Approximate values: calculated results with some random noise added.

Approximate r2SCAN+rVV10 with HSE06 band edges predicts the valence-band offset (LaOF minus SrSnO3) for tetragonal LaOF(001) grown on orthorhombic SrSnO3(010) to be about 0.6 eV.
Turning to tetragonal MgF2(100) grown on cubic Cu3NbS4(110), the approximate r2SCAN+rVV10 with HSE06 band edges valence-band offset (MgF2 minus Cu3NbS4) amounts to -5.0 eV.
Within the approximate r2SCAN+rVV10 with HSE06 band edges approximation, the valence-band offset (MgTe2 minus InP) for cubic MgTe2(110) grown on cubic InP(110) takes the value -0.1 eV.
Within the approximate r2SCAN+rVV10 with HSE06 band edges approximation, the valence-band offset (AlAs minus CrBr3) for cubic AlAs(110) grown on rhombohedral CrBr3(0001) takes the value 2.1 eV.
When hexagonal PbI2(0001) [4H polytype] grown on cubic GaP(111)B is treated with approximate r2SCAN+rVV10 with HSE06 band edges, the valence-band offset (PbI2 minus GaP) is -2.63 eV.
Property: valence-band offset (ZrO2 minus BeS); system: tetragonal ZrO2(001) grown on cubic BeS(110); approximate r2SCAN+rVV10 with HSE06 band edges value: about -2.28 eV.
In the approximate r2SCAN+rVV10 with HSE06 band edges description of tetragonal InGaSb2(100) [zincblende (110)] grown on tetragonal ZrGeO4(112), the valence-band offset (InGaSb2 minus ZrGeO4) is 3.23 eV.
The approximate r2SCAN+rVV10 with HSE06 band edges result for the valence-band offset (Cs2HgO2 minus Ge4As2Te7) of tetragonal Cs2HgO2(001) grown on rhombohedral Ge4As2Te7(0001) is -0.44 eV.
For reference, the approximate r2SCAN+rVV10 with HSE06 band edges valence-band offset (BiVO4 minus GeAsSe) for Pbcn BiVO4(010) on Pnna GeAsSe(001) is about -1.31 eV.
For a system consisting of trigonal CaCd2Sb2(0001) grown on trigonal HfS2(0001), the approximate r2SCAN+rVV10 with HSE06 band edges valence-band offset (CaCd2Sb2 minus HfS2) is 2.3 eV.
According to approximate r2SCAN+rVV10 with HSE06 band edges, the valence-band offset (MgTe2 minus ZrO2) for cubic MgTe2(100) grown on tetragonal ZrO2(001) equals about 3.7 eV.
